Predictions of a model fitted to DFT for real and hypothetical materials (not first-principles results).

Calculations on PbTm2S4 in Pnma with ML-r²SCAN yield a rigidity modulus of 32.3 GPa.
Calculations on the (10-13) surface of K3Cu4P2 in P-3m1 with ML-r2SCAN+rVV10 yield a work function φ of 2.65 eV.